Rough figures, taken from calculations and perturbed at random

| Crystal | Space group | Case | Functional | Remark | Result |
|---|---|---|---|---|---|
| SiC | - | As interstitial in the +1 charge state, 3C, unpaired electrons: 2 | approximate r2SCAN | If the spin changes on the way, to 0 unpaired electrons, the barrier in r2SCAN could be as low as 3.18 eV; If the spin changes on the way, to 0 unpaired electrons, the barrier in HSE06 could be as low as 3.10 eV | migration barrier (in all three dimensions) 3.57 eV |
| α-Al2O3 | - | Y_Al–V_Al complex carrying total charge -3 | approximate r2SCAN | - | migration energy (in all three dimensions) 2.26 eV |
| BAs | F-43m | interstitially diffusing Zn, q = +2, zinc-blende | approximate r2SCAN | - | hopping barrier for long-range diffusion (in all three dimensions) 1.28 eV |
| Ti | P63/mmc | vacancy-mediated molybdenum diffusion, hcp, on Ti's site, paired with a vacancy of Ti | approximate r2SCAN | - | energy barrier for diffusion (excluding formation) (in all three dimensions) 0.83 eV |
| YOF | R-3m | Ag on interstitial sites in the +1 charge state, rhombohedral | approximate r2SCAN | - | migration energy (in all three dimensions) 2.42 eV |
| WS2 | P63/mmc | Cl_int with charge +1, bulk 2H | approximate HSE06 | - | migration enthalpy (within the (0 0 1) plane) 0.06 eV |
| Y2O3 | Ia-3 | C migration by the vacancy mechanism, bixbyite, on O's site, paired with a vacancy of O, charge -2 | approximate r2SCAN | At the highest saddle the closed shell isn't the lowest electronic state | migration enthalpy (in all three dimensions) 1.85 eV |
| AlAs | F-43m | interstitial Ta diffusion, zinc-blende, charge 0, unpaired electrons: 1 | approximate r2SCAN | The search reached its limit of time before it had tried every likely hop, so a lower path is likelier than usual; If the spin changes on the way, to 3 unpaired electrons, the barrier in r2SCAN could be as low as 2.01 eV | migration energy (in all three dimensions) 2.53 eV |
| bulk 2H-MoS2 | - | 0 state of mobile interstitial Ta, unpaired electrons: 5 | approximate r2SCAN | In r2SCAN a form with the displaced host atom further from the guest, or the host further rearranged, lies up to 0.6 eV below the lowest compact form; If the spin changes on the way, to 1 unpaired electrons, the barrier in r2SCAN could be as low as 1.76 eV; If the spin changes on the way, to 3 unpaired electrons, the barrier in r2SCAN could be as low as 1.78 eV | rate-limiting migration barrier (within the (0 0 1) plane) 2.9 eV |
| WSe2 | - | Hf in interstitial configuration, q = +2, bulk 2H, unpaired electrons: 2 | approximate r2SCAN | r2SCAN's barrier changed by -0.15 eV from the smaller supercell to the larger, so it may not be converged in the cell's size | migration barrier (within the (0 0 1) plane) 0.94 eV |
| zinc-blende InP | - | Ca_In bound to a nearest-neighbour In vacancy with charge -4 | approximate r2SCAN | The guest and the vacancy have formal charges of one sign, so they may repel, and be kept together only by the definition | migration barrier (in all three dimensions) 1.84 eV |
| BeO | P63mc | interstitial nickel diffusion, wurtzite, charge +2, unpaired electrons: 2 | approximate r2SCAN | - | rate-limiting migration barrier (within the (0 0 1) plane) 1.34 eV |